* YPt2 in contact with 6H-SiC(0001): ML-r²SCAN with HSE06 band edges (remark: this method failed a lab check) electron injection barrier 1.42 eV
* Zn3VO8 in P21/c: ML-hybrid DFT (HSE06) predicted band gap 3.21 eV
* CuCrAs2S6 in P-31c: ML-r²SCAN+rVV10 (remark: without LO-TO splitting) highest-frequency Γ mode without LO–TO splitting 404 cm⁻¹
* amorphous Sn34Ga20Se46: ML-r²SCAN+D3 (remark: a learned potential made the glass) ΔE_f -0.31 eV atom⁻¹
* cubic ScPd3(110) on top of tetragonal BaHfN2(001): ML-r²SCAN+rVV10 with HSE06 band edges (remark: this method failed a lab check) electron injection barrier 0.52 eV
* ordered NiGe0.75Si0.25 in P21/m, no. 11, Ge and Si on each other's sites, charge: 0: ML-DFT (r2SCAN) close anti-site pair energy 0.02 eV
* TiCu2Al in contact with SiGe(110): ML-DFT (r2SCAN) interfacial energy 0.93 J/m2
* Nb3In in contact with GaN(10-10): ML-DFT (r2SCAN) interfacial energy 1.00 J/m2
* marcasite-type CuSe2(010) on top of monoclinic V2O5(001): ML-r²SCAN+rVV10 with HSE06 band edges (remark: this method failed a lab check) electron injection barrier 0.37 eV
* amorphous SiTaOx (Si:Ta = 63:37): an ML model of a learned potential density 3.95 g/cc
* Na4CuSi2O7(1-21) slab in P-1, no. 2, from the bulk band edges: ML-hybrid DFT (HSE06) ionisation energy 5.83 eV
* intermetallic Ti3Co4In in R3m, no. 160: ML-DFT (r2SCAN) K_0 157 GPa
* Y2Bi6Te9Se3 in Fmmm: ML-DFT (r2SCAN) electronic part of the relative permittivity at the r²SCAN level 18.9
* amorphous Si-Sc-O-N (cation ratio Si:Sc = 97:3, N/(N+O) = 0.09): an ML model of a learned potential density 2.32 g/cc
* neodymium sulfide (Nd10S19) in P42/n, no. 86, N at the S position: ML-r²SCAN with HSE06 band edges (remark: further charges may be stable; 4f levels left out) charge-state transition level (+/0) referenced to the VBM 0.23 eV
* samarium osmium boride (SmOs2B2) in Fddd, no. 70: ML-DFT (r2SCAN) K_0 212 GPa